Interstitial Ge in GeS2 (P21/c) (in the growth that favours it most) was studied in ML-r2SCAN+rVV10 with HSE06 band edges (remark: further charges may be stable), where its E_form (EF at midgap) equals 1.44 eV.